These calculated values have been blurred a little, so none is exact

When S on O's site next to Si on Hf's site in monoclinic HfO2 in P21/c is calculated with approximate hybrid DFT (HSE06) (remark: some electrons of S_O–Si_Hf(-2) may be the host's own; a level of S_O–Si_Hf may be missing), the (−2/0) thermodynamic transition level above the valence band edge is 5.29 eV.